| Formula | Space group | System | Method | Remark | Result |
|---|---|---|---|---|---|
| amorphous Al<sub>66</sub>H<sub>34</sub> (1.771 g/cm3) | - | - | ML-r2SCAN+rVV10 | a learned potential made the glass | energy of formation from the elements 0.0 eV per atom |
| MgZnGa | P-1 | - | ML-r²SCAN | - | enthalpy of formation -0.1 eV per atom |
| ScNbO<sub>4</sub> | I4<sub>1</sub>/amd | - | ML-r²SCAN | - | m<sub>h</sub>* 2.7 m_e |
| Rh<sub>3</sub>Ge<sub>2</sub> | Cmcm | (131)-oriented surface | an ML model of the study of adsorption in HSE06+D4 (starting from r2SCAN's structures) | - | energy of adsorption of hydrogen from D4-corrected HSE06 -0.7 eV |